Estimates for ideal, clean interfaces

Ba$_3$V$_2$O$_8$(0001) on a SiSe$_2$(100) substrate | surrogate r2SCAN+rVV10 | W$_{sep}$ 0.18 J m-2
fcc Co(111) on a ScRh$_3$(100) substrate | surrogate r2SCAN+rVV10 | W$_{sep}$ 4.19 J m-2
Ca$_3$BiN(100) on an OsSi(100) substrate | surrogate r2SCAN+rVV10 | W$_{sep}$ 2.48 J m-2
P6/mmm ThNi2(0001) on Fm-3m KI(100) | surrogate r2SCAN+rVV10 (remark: this method failed a lab check: work of separation) | W$_{sep}$ 0.51 J m-2
LaZn$_5$(10$\bar{1}$0) on a BaWO$_4$(001) substrate | surrogate r2SCAN+rVV10 (remark: this method failed a lab check: work of separation) | W$_{sep}$ 0.87 J m-2
P6/mmm LaGa2(10-11) on R-3m CdCN2(01-12) | surrogate r2SCAN+rVV10 (remark: this method failed a lab check: work of separation) | W$_{sep}$ 1.15 J m-2
P63/mmc WB2(0001) on Fm-3m ThP(100) | surrogate r2SCAN+rVV10 | W$_{sep}$ 3.11 J m-2
TiB$_2$(0001) on a HfB$_2$(10$\bar{1}$1) substrate | surrogate r2SCAN+rVV10 | W$_{sep}$ 4.69 J m-2
TiSe$_2$(0001) on a 6H SiC(0001)B substrate | surrogate r2SCAN+rVV10 (remark: this method failed a lab check: work of separation) | W$_{sep}$ 0.92 J m-2
TiSi$_2$(010) [Cmcm] on a FeAs$_2$(010) substrate | surrogate r2SCAN+rVV10 (remark: this method failed a lab check: work of separation) | W$_{sep}$ 2.4 J m-2
Fm-3m LiCl(100) on F-43m InSb(110) | surrogate r2SCAN+rVV10 | W$_{sep}$ 0.2 J m-2
Ba(110)/Mo$_5$Si$_3$(101) (W5Si3 type) interface | surrogate r2SCAN+rVV10 (remark: this method has passed no lab check, and failed one on pairs that react) | W$_{sep}$ 2.1 J m-2
Fe$_3$O$_4$(100) on a Cu$_3$TaTe$_4$(100) substrate | surrogate r2SCAN+rVV10 (remark: this method failed a lab check: work of separation) | W$_{sep}$ 0.83 J m-2
Sr$_3$Sn$_2$O$_7$(100) on a NaBr(100) substrate | surrogate r2SCAN+rVV10 | W$_{sep}$ 0.85 J m-2
Zr$_3$Al$_3$C$_5$(0001) on an Ag$_2$SeO$_4$(001) substrate | surrogate r2SCAN+rVV10 (remark: this method failed a lab check: work of separation) | W$_{sep}$ 3.24 J m-2
LaCuOS(001) on a HgF$_2$(110) substrate | surrogate r2SCAN+rVV10 | W$_{sep}$ 1.07 J m-2